Compound, Symmetry, Case, Theory, Remark, Result
MnCr2B6, Immm, -, ML-r2SCAN, -, formation energy -0.32 eV/atom
BaB2Se4, Cc, "Mg substitutional on Ba (MgBa), in the growth that favours it most", ML-r²SCAN+rVV10 with HSE06 band edges, further charges may be stable, formation energy with Fermi level in mid gap 1.12 eV